Estimates for ideal, clean interfaces

Crystal & Theory & W_sep [J m⁻²] \\
\hline
hexagonal InGaO3(11-20) on an orthorhombic Rh2S3(100) substrate & surrogate r2SCAN+rVV10 & 1.28 \\